Approximate values from a learned model for real and hypothetical materials

Crystal & Space group & Theory & Drude plasma energy (maximum over directions) [eV] \\
\hline
Sr3Zn6Ag2Pd2Rh2 & P4/nmm & ML-r2SCAN & 4.28 \\